Estimated by a model fitted to DFT

At the estimated r2SCAN+rVV10 level, Pm-3m PdCu3(100) on P-4m2 AlInP2(001) [zincblende (100)] (remark: this method failed a lab check: work of separation) shows an interface separation energy of 2 J/m2. At the estimated r2SCAN+rVV10 level, P6/mmm ZrB2(10-11) on F-43m Li2AgSb(110) (remark: this method failed a lab check: work of separation) shows an interface separation energy of 1.9 J/m2. According to estimated r2SCAN+rVV10, cubic Cu₂O (110)/cubic RbI (110) has an interface separation energy of 0.8 J/m2. At the estimated r2SCAN+rVV10 level, cubic Au (110)/tetragonal Cr₅B₃ (101) shows an interface separation energy of 3.3 J/m2. At the estimated r2SCAN+rVV10 level, monoclinic MgWO₄ (010)/monoclinic ScNbO₄ (010) shows an interface separation energy of 1.7 J/m2. At the estimated r2SCAN+rVV10 level, P3121 BaZnO2(10-10) on F-43m InSb(110) shows an interface separation energy of 1 J/m2. According to estimated r2SCAN+rVV10, hexagonal AlTi₄N₃ (0001)/tetragonal Hf₂Ge (112) has an interface separation energy of 3.9 J/m2. At the estimated r2SCAN+rVV10 level, hexagonal NbSe₂ (0001)/tetragonal Y₂BiO₂ (103) shows an interface separation energy of 1 J/m2. At the estimated r2SCAN+rVV10 level, cubic Co₂MnSn (100)/cubic GaAs (100) (remark: this method failed a lab check: work of separation) shows an interface separation energy of 3.1 J/m2. At the estimated r2SCAN+rVV10 level, Sr (001) on top of LiNbO₃ (11−20) (lithium niobate type) (remark: this method failed a lab check: a work of adhesion's change between two substrates) shows a work of interfacial separation per unit area of 1.5 J/m2. At the estimated r2SCAN+rVV10 level, Fm-3m Yb(110) on P6/mmm LaZn5(0001) shows an interface separation energy of 2 J/m2. According to estimated r2SCAN+rVV10, monoclinic Ir₄Si₅ (001)/tetragonal In (101) has an interface separation energy of 2 J/m2. According to estimated r2SCAN+rVV10, cubic Nb₃Ge (111)/cubic RbI (100) (remark: this method failed a lab check: work of separation) has an interface separation energy of 0.5 J/m2. According to estimated r2SCAN+rVV10, orthorhombic NiB (111)/hexagonal Re (10-10) has an interface separation energy of 4.8 J/m2. According to estimated r2SCAN+rVV10, cubic Fe (110)/rhombohedral AgInO₂ (01-12) (remark: this method failed a lab check: work of separation) has an interface separation energy of 2.3 J/m2. According to estimated r2SCAN+rVV10, cubic Ir (110)/trigonal ZrTe₂ (0001) has an interface separation energy of 1.9 J/m2. According to estimated r2SCAN+rVV10, cubic Ca (111)/cubic ScAl₃ (110) has an interface separation energy of 1.6 J/m2. According to estimated r2SCAN+rVV10, I4/mcm Ir3Si(110) on Fm-3m Pd(111) has an interface separation energy of 4.5 J/m2. At the estimated r2SCAN+rVV10 level, tetragonal TiAlN₂ (110) [rock salt (100)]/cubic ScRh₃ (100) shows an interface separation energy of 3.1 J/m2. At the estimated r2SCAN+rVV10 level, tetragonal PaAs₂ (001)/tetragonal AgLaOS (102) (remark: this method failed a lab check: work of separation) shows an interface separation energy of 1.7 J/m2. According to estimated r2SCAN+rVV10, hexagonal Pt₂B (0001)/hexagonal HfB₂ (11-20) has an interface separation energy of 4.4 J/m2. According to estimated r2SCAN+rVV10, R-3m NaYS2(0001) on R-3 BiI3(0001) has an interface separation energy of 0.3 J/m2. At the estimated r2SCAN+rVV10 level, orthorhombic BaPbO₃ (121)/cubic CoCr₂O₄ (100) shows an interface separation energy of 2.1 J/m2. According to estimated r2SCAN+rVV10, Fd-3m Ag2MoO4(110) on Fm-3m Mg2Si(110) has an interface separation energy of 1.7 J/m2.